formula; method; remark; dielectric constant κ (static)
amorphous 67MgO–33TiO₂ (mol%); ML-r2SCAN; a learned potential made the glass; 15.7
amorphous 46P₂O₅–12.7Al₂O₃–22.2MgO–19TiO₂ (mol%); ML-r2SCAN; a learned potential made the glass; 6.48